formula  space group  case  method  remark  result
La$_{0.74}$Si$_{0.26}$O$_{1.63}$ glass  -  -  ML-r2SCAN  a learned potential made the glass  formation energy -3.5 eV/atom
BaCaB$_{2}$O$_{5}$  P2$_{1}$/c, No. 14  -  ML-DD-r2SCANH  -  predicted band gap 8.3 eV
Ba6NiSb2  P-62m  (10-10) surface  ML-RPBE  -  adsorption energy of N by RPBE -0.9 eV
Pb(001) on top of Co-terminated CoSi(111) (FeSi structure)  -  -  ML-r2SCAN+rVV10  this method failed a lab check  work of separation 1.6 J/m²
KGdGeS$_{4}$  C2/c, No. 15  -  ML-r2SCAN  without LO-TO splitting  top optical phonon 421 cm-1
Pt$_{3}$Sn(111) on top of MoB$_{2}$(10$\bar{1}$4) (rhombohedral MoB$_{2}$ structure)  -  -  ML-r2SCAN+rVV10  this method failed a lab check  work of separation 3.3 J/m²
Li2GaAlSe4  I-4  (101) surface  ML-r2SCAN+rVV10  -  surface energy 0.6 J/m2
Zr$_{3}$N$_{4}$  I$\bar{4}$3d, No. 220  -  ML-r2SCAN  -  hole mass 0.6 m_e
Cu$_{2}$Mn(PO$_{4}$)$_{2}$  P1, No. 1  -  ML-HSE06  -  predicted band gap 2.7 eV
Ba$_{6}$LuTa$_{3}$TlBiO$_{18}$  P$\bar{1}$, No. 2  -  ML-r2SCAN+rVV10  -  bulk modulus 143 GPa
amorphous La63Si37 oxynitride with 20% N  -  -  ML-r2SCAN  a learned potential made the glass  predicted gap with tail states 3.3 eV
ScNb$_{4}$Se$_{8}$(10$\bar{1}$0) surface  P6$_{3}$/mmc, No. 194  -  ML-r2SCAN+rVV10  -  work function 4.5 eV
As$_{51}$Se$_{28}$Te$_{21}$ glass  -  -  an ML model of a learned potential  -  density 4.7 g/cm³
GdAlSiO  R$\bar{3}$m, No. 166  -  ML-r2SCAN  -  energy of formation -1.8 eV/atom
Ca$_{2}$Al$_{7}$  Cmcm, No. 63  (Al_Ca + Ca_Al) defect complex, charge: 0  ML-r2SCAN  -  energy to exchange two nearby atoms 1.8 eV
ThPd  Pnma  -  ML-r2SCAN  -  predicted band gap 0.0 eV